Estimated by a model fitted to DFT

{"formula": "α-quartz SiO2", "sg": "P3221", "case": "Li–Be defect pair (Li_Si–Be_Si)", "xc": "surrogate hybrid DFT (HSE06)", "pair binding energy ((Be_Si–Li_Si)^{5-} formed from Be_Si^{2-} + Li_Si^{3-}, positive if bound) [eV]": -3.22}
{"formula": "wurtzite AlN", "case": "Co–K defect pair (Co_i–K_Al)", "xc": "surrogate hybrid DFT (HSE06)", "pair binding energy ((K_Al–Co_i)^{2-} formed from K_Al^{2-} + Co_i^{0}, positive if bound) [eV]": 0.76}
{"formula": "GaSb", "sg": "F-43m", "case": "S migration by the interstitial mechanism, zinc-blende, charge 0", "xc": "ML-predicted DFT (r2SCAN)", "migration barrier [eV]": 0.87}
{"formula": "SiC", "sg": "F-43m", "case": "migration of the Li_C–V_C pair, 3C, q = +1", "xc": "ML-predicted DFT (r2SCAN)", "migration barrier [eV]": 4.69}
{"formula": "HfO2", "sg": "Pca21", "case": "Si on Hf's site next to Te on O's site", "xc": "estimated hybrid DFT (HSE06)", "pair binding energy (neutral pair from neutral constituents, positive if bound) [eV]": 1.98}
{"formula": "Si", "sg": "Fd-3m", "case": "migration of the Cu_Si–V_Si pair, diamond-cubic, q = -2", "xc": "ML-predicted DFT (r2SCAN)", "migration barrier [eV]": 1.31}
{"formula": "Si3N4", "sg": "P63/m", "case": "B interstitial migration, β-phase, q = +3", "xc": "ML-DFT (r2SCAN)", "migration barrier [eV]": 0.59}
{"formula": "fluorite CaF2", "case": "Cu–Ga defect pair (Cu_i–Ga_Ca)", "xc": "estimated hybrid DFT (HSE06)", "pair binding energy ((Ga_Ca–Cu_i)^{2+} formed from Ga_Ca^{1+} + Cu_i^{1+}, positive if bound) [eV]": 0.18}
{"formula": "wurtzite GaN", "sg": "P63mc", "case": "Fe–Ca defect pair (Fe_i–Ca_Ga)", "xc": "estimated hybrid DFT (HSE06)", "pair binding energy (Fermi level in the middle of the gap, positive if bound) [eV]": 0.84}
{"formula": "baddeleyite (ZrO2)", "case": "W–Ba defect pair (W_Zr–Ba_Zr)", "xc": "surrogate hybrid DFT (HSE06)", "pair binding energy (Fermi level in the middle of the gap, positive if bound) [eV]": 1.21}
{"formula": "α-Al2O3", "case": "N–Lu defect pair (N_i–Lu_Al)", "xc": "ML-hybrid DFT (HSE06)", "remark": "shallow levels aren't counted", "(1−/0) CTL above the VBM [eV]": 3.63}
{"formula": "InP", "sg": "F-43m", "case": "Cl migration by the vacancy mechanism, zinc-blende, on P's site, paired with a vacancy of P, charge +3", "xc": "estimated DFT (r2SCAN)", "migration barrier [eV]": 2.23}
{"formula": "beta-Ga2O3", "sg": "C2/m", "case": "Na–Ca defect pair (Na_Ga–Ca_Ga)", "xc": "ML-predicted hybrid DFT (HSE06)", "pair binding energy ((Ca_Ga–Na_Ga)^{2-} formed from Ca_Ga^{1-} + Na_Ga^{1-}, positive if bound) [eV]": -0.05}
{"formula": "ZrHfO4", "sg": "Pc", "case": "S–Al defect pair (S_O–Al_Hf), an ordered alloy", "xc": "ML-estimated hybrid DFT (HSE06)", "remark": "shallow levels aren't counted", "(5+/7+) CTL above the VBM [eV]": 0.83}
{"formula": "InGaZnO4", "sg": "P2/m", "case": "K on Ga's site next to Sn on In's site, an ordered alloy", "xc": "estimated hybrid DFT (HSE06)", "pair binding energy ((K_Ga–Sn_In)^{1-} formed from K_Ga^{2-} + Sn_In^{1+}, positive if bound) [eV]": 0.67}
{"formula": "sinoite (Si2N2O)", "case": "Be–vacancy defect pair (Be_i–V_N)", "xc": "estimated hybrid DFT (HSE06)", "pair binding energy (Fermi level at the valence band maximum, positive if bound) [eV]": -1.75}
{"formula": "zinc-blende CdTe", "sg": "F-43m", "case": "Be–Ag defect pair (Be_Cd–Ag_Cd)", "xc": "surrogate hybrid DFT (HSE06)", "pair binding energy ((Ag_Cd–Be_Cd)^{0} formed from Ag_Cd^{0} + Be_Cd^{0}, positive if bound) [eV]": 0.09}
{"formula": "h-BN", "sg": "P63/mmc", "case": "Mo–Fe defect pair (Mo_B–Fe_B)", "xc": "ML-estimated hybrid DFT (HSE06)", "remark": "shallow levels aren't counted", "(1+/2+) CTL above the VBM [eV]": 1.31}
{"formula": "hexagonal La2O3", "sg": "P-3m1", "case": "Ca on La's site next to interstitial O", "xc": "ML-predicted hybrid DFT (HSE06)", "pair binding energy ((Ca_La–O_i)^{1+} formed from Ca_La^{1-} + O_i^{2+}, positive if bound) [eV]": 0.69}
{"formula": "ZnSe", "sg": "F-43m", "case": "Pd interstitial migration, zinc-blende, q = +2", "xc": "estimated hybrid DFT (HSE06)", "migration barrier [eV]": 0.61}
{"formula": "ZnS", "sg": "F-43m", "case": "migration of the Al_Zn–V_Zn pair, zinc-blende, q = -1", "xc": "surrogate DFT (r2SCAN)", "migration barrier [eV]": 1.63}
{"formula": "rutile GeO2", "sg": "P42/mnm", "case": "F–In defect pair (F_i–In_Ge)", "xc": "ML-estimated hybrid DFT (HSE06)", "pair binding energy (Fermi level in the middle of the gap, positive if bound) [eV]": -0.09}
{"formula": "BAs", "sg": "F-43m", "case": "Ru migration by the interstitial mechanism, zinc-blende, charge +4", "xc": "surrogate DFT (r2SCAN)", "migration barrier [eV]": 2.66}
{"formula": "periclase (MgO)", "case": "Na–Cl defect pair (Na_Mg–Cl_O)", "xc": "estimated hybrid DFT (HSE06)", "pair binding energy (Fermi level in the middle of the gap, positive if bound) [eV]": 0.65}